According to ML-HSEsol, AgBaTe$_2$ in P4/nmm has a formation energy of -1.08 eV atom⁻¹.
According to ML-DFT (r2SCAN), CeRb$_2$Cs$_3$F$_9$ in I$\bar{4}$ has an effective mass of holes of 20.4 m_0.